Rough figures, taken from calculations and perturbed at random.

The approximate r²SCAN with hybrid band edges value of the hole barrier height for amorphous Nb2Si2O9 on GaN (remark: a learned potential made the glass) is about 1.98 eV.
The approximate r²SCAN+rVV10 with HSE06 band edges hole barrier height for the HfN(100)–single-layer HfS2 interface (remark: this method failed a lab check: a barrier's change between two contacts, against spectra) is about 1.77 eV.
Checked the approximate r²SCAN with HSE06 band edges hole barrier height for Al/SiGe(001) and got about 0.6 eV.
Our approximate r²SCAN with HSE06 band edges estimate of the hole barrier height for Mo3Si/Si(110), with segregated Y (remark: this method failed its lab check) is 0.89 eV.
Approximate r²SCAN with HSE06 band edges puts the hole barrier height for the crystalline V3YN4/a-ZrO2 interface (remark: a learned potential made the glass; doubtful) at about 3.6 eV.
In the approximate r²SCAN with HSE06 band edges description of Cd/AlSb(110) (remark: this method failed a lab check: a barrier's change between two contacts on one III–V crystal; this method failed a lab check: a barrier's change between two nitrides or other such compounds on Si or Ge), the hole barrier height is about 0.84 eV.
Note on V(100) on Ag2GeS3(110) (remark: this method failed a lab check: a barrier's change between two metals on one substrate): hole barrier height with approximate r²SCAN+rVV10 with HSE06 band edges is about 2.0 eV.
The table lists the approximate r²SCAN+rVV10 with HSE06 band edges hole barrier height for TiSi2(010) [Fddd] on PbClF(001) (remark: this method failed a lab check: a barrier's change between two metals on one substrate) as 3.47 eV.
Question: For LaPt5/AlP(001) (remark: this method failed its lab check), what is the hole barrier height in approximate r²SCAN with HSE06 band edges? Answer: 1.8 eV.
Approximate r²SCAN+rVV10 with HSE06 band edges hole barrier height for P63/mmc Zn(0001) on I-42m Cu2ZnSiTe4(110) (remark: this method failed a lab check: a barrier's change between two metals on one substrate): 0.99 eV.
According to approximate r²SCAN with hybrid band edges, the hole barrier height for the interface between a-Ta0.8B0.2O2.3 and Si3Ge (remark: a learned potential made the glass; this method failed its lab check) equals 4.24 eV.
